## hexagonal Re(0001) on top of orthorhombic Pd$_3$S(111), coincidence cell 4
ML-r2SCAN+rVV10 results
remark: this method failed a lab check
W$_{sep}$: 3.84 J/m²

## rhombohedral PdCoO$_2$(0001) on top of tetragonal Hf$_3$Ge$_2$(100)
ML-r2SCAN+rVV10 results
remark: this method failed a lab check
W$_{sep}$: 5.56 J/m²